Machine-learning estimates, not calculations

compound, symmetry, system, method, result
aluminium nitride, -, aluminum divacancy, surrogate DFT-HSE06, binding energy E_b for E_F = E_v + E_g/2 (positive if bound) -0.26 eV
disilicon dinitride oxide, "Cmc2_1, #36", complex of Cl in an interstitial position and H in an interstitial position, ML-predicted DFT-HSE06, binding energy E_b for neutral pair from neutral constituents (positive if bound) 3.91 eV
m-hafnium(IV) oxide, -, complex of Hf-site As and N in an interstitial position, ML-predicted DFT-HSE06, binding energy E_b for (As_Hf–N_i)³⁺ from As_Hf⁺ + N_i²⁺ (positive if bound) 0.4 eV
wurtzite ZnO, P63mc, C on Zn's site next to interstitial Mn, ML-DFT-HSE06, binding energy E_b for (C_Zn–Mn_i)⁵⁺ from C_Zn²⁺ + Mn_i³⁺ (positive if bound) -0.74 eV